# Machine-learning estimates for possibly hypothetical materials

At the ML-r2SCAN level, a (0001)-oriented Mn40IrRh7 surface in R-3m, rhombohedral shows a work function of 4.20 eV.
At the ML-HSE06 level, the (02-21) surface of LaOCl in R-3m (from the bulk band edges) shows an ionization potential of 7.26 eV.